According to ML-HSE06, AgGa5Te8 (P-42m) has an electronic part of the relative permittivity (ε_el) of 9. According to ML-r2SCAN, a-ZrO2 with a Mg3Si overlayer (remark: a learned potential made the glass; this method failed a lab check) has an effective metal work function of 3.5 eV.